Machine-learning estimates, not calculations

ferroelectric orthorhombic HfO$_2$, lutetium-lanthanum pair (LuHf–LaHf) / surrogate HSE06 / binding energy (positive if they attract) (La_Hf(+1) + Lu_Hf(-1) → La_Hf–Lu_Hf(0)): 0.71 eV
4H-SiC, magnesium-cobalt pair (MgSi–CoSi) / ML-predicted HSE06 / binding energy (positive if they attract) (Fermi level at the valence band's top): 0.31 eV
β-Ga2O3 (C2/m), vacancy of Ga next to a vacancy of Ga / surrogate HSE06 / binding energy (positive if they attract) (between neutral defects): 1.65 eV
monoclinic ZrO$_2$, zirconium-nitrogen pair (ZrO–NO) / estimated HSE06 / binding energy (positive if they attract) (N_O(+1) + Zr_O(+6) → N_O–Zr_O(+7)): 0.66 eV
MgO, zirconium-tin pair (ZrMg–SnMg) / ML-estimated HSE06 / binding energy (positive if they attract) (Sn_Mg(-1) + Zr_Mg(0) + e⁻ → Sn_Mg–Zr_Mg(-2)): 1.05 eV
Si, chlorine-gallium pair ($\mathrm{Cl_{i}}$–$\mathrm{Ga_{Si}}$) / ML-predicted HSE06 / binding energy (positive if they attract) (Fermi level at mid-gap): 0.76 eV
AlN, lithium-magnesium pair ($\mathrm{Li_{i}}$–$\mathrm{Mg_{Al}}$) / ML-predicted HSE06 / binding energy (positive if they attract) (Mg_Al(0) + Li_i(+1) → Mg_Al–Li_i(+1)): 0.3 eV
hexagonal BN, nickel-titanium pair ($\mathrm{Ni_{i}}$–$\mathrm{Ti_{B}}$) / ML-predicted HSE06 / binding energy (positive if they attract) (between neutral defects): 1.22 eV